Estimated by a model fitted to DFT

Q: What does surrogate r²SCAN+rVV10 give for half-Heusler NbFeSb (110) on top of rhombohedral MoS2 (0001)?
A: The work of separation is 0.75 J m-2.

Q: What does surrogate r²SCAN+rVV10 give for orthorhombic Cu3Sn (001) on top of cubic ScSe (100)?
A: The work of separation is 1.14 J m-2.

Q: What does surrogate r²SCAN+rVV10 give for D0a Cu3Al (001) on top of tetragonal SrAu2O4 (110) (remark: this method failed a lab check: work of separation)?
A: The work of separation is 3.55 J m-2.

Task: estimate the surrogate r²SCAN+rVV10 result for Cmce Ba5Sb4(100) on F-43m AlAs(100).
Answer: work of separation 1.2 J m-2

Task: estimate the surrogate r²SCAN+rVV10 result for H-phase Ti2AlN (0001) on top of cubic LaH2 (111).
Answer: work of separation 2.17 J m-2

Task: estimate the surrogate r²SCAN+rVV10 result for orthorhombic Pt2Ge3 (100) on top of zircon-type HfSiO4 (100) (remark: this method failed a lab check: work of separation).
Answer: work of separation 0.9 J m-2

Task: estimate the surrogate r²SCAN+rVV10 result for orthorhombic Pd2B (101) on top of fcc Cu (111).
Answer: work of separation 2.94 J m-2

Q: What does surrogate r²SCAN+rVV10 give for face-centered cubic Pd (111) on top of TiSi2 (001) [Fddd]?
A: The work of separation is 4.88 J m-2.

Task: estimate the surrogate r²SCAN+rVV10 result for Pm-3m LaMg(110) on Cmcm Hf3AlN(001).
Answer: work of separation 2.17 J m-2

Q: What does surrogate r²SCAN+rVV10 give for I4/mmm KrF2(112) on P4/nmm CaHI(001)?
A: The work of separation is 0.23 J m-2.

Task: estimate the surrogate r²SCAN+rVV10 result for P4/nmm InBi(001) on Cmcm ScSi(001).
Answer: work of separation 0.82 J m-2

Q: What does surrogate r²SCAN+rVV10 give for cubic Ba3SnO (111) on top of cubic AlP (100) (remark: this method failed a lab check: work of separation)?
A: The work of separation is 1.94 J m-2.

Task: estimate the surrogate r²SCAN+rVV10 result for cubic TmMg (110) on top of L12 ThRh3 (100).
Answer: work of separation 4.31 J m-2

Task: estimate the surrogate r²SCAN+rVV10 result for cubic Mo3Si (110) on top of trigonal La2O3 (0001) (remark: this method failed a lab check: work of separation).
Answer: work of separation 1.83 J m-2

Task: estimate the surrogate r²SCAN+rVV10 result for a film of K (110) on Ti-terminated Ti5Si3 (10−11) (remark: this method has passed no lab check, and failed one on pairs that react).
Answer: work of separation 0.91 J m-2

Task: estimate the surrogate r²SCAN+rVV10 result for P63/mmc LiO(10-12) on I222 Ag2BaSnS4(001).
Answer: work of separation 0.52 J m-2

Q: What does surrogate r²SCAN+rVV10 give for CrB-type NiB (010) on top of chalcopyrite AgAlTe2 (101) (remark: this method failed a lab check: work of separation)?
A: The work of separation is 1.14 J m-2.

Q: What does surrogate r²SCAN+rVV10 give for tetragonal SnO2 (100) on top of rhombohedral Ba2PCl (10-14)?
A: The work of separation is 1.24 J m-2.

Task: estimate the surrogate r²SCAN+rVV10 result for trigonal Rb2PtC2 (10-10) on top of orthorhombic InI (010).
Answer: work of separation 0.34 J m-2

Q: What does surrogate r²SCAN+rVV10 give for CuZn(110) on Mg-ended MgB2(0001) (aluminium diboride structure) (remark: this method has passed no lab check, and failed one on pairs that react)?
A: The work of separation is 2.43 J m-2.

Q: What does surrogate r²SCAN+rVV10 give for cubic HoTl (111) on top of ε-Ni3N (0001)?
A: The work of separation is 3.28 J m-2.

Task: estimate the surrogate r²SCAN+rVV10 result for Pm-3m Ti3AlC(100) on R-3m HgIn(01-12).
Answer: work of separation 2.11 J m-2

Task: estimate the surrogate r²SCAN+rVV10 result for P-4m2 Ga2AsP(100) [zincblende (110)] on Fm-3m Ba2MgWO6(100).
Answer: work of separation 0.92 J m-2

Task: estimate the surrogate r²SCAN+rVV10 result for Pm-3m YZn(111) on Im-3m Ra(110).
Answer: work of separation 1.3 J m-2